Machine-learning estimates for possibly hypothetical materials (not simulated directly).

formula; functional; shortest nearest-neighbour distance across the interface [Å]
cubic Mo3Ga(100) on top of cubic ZnGa2O4(100), lattice match 4; ML-r2SCAN+rVV10; 1.95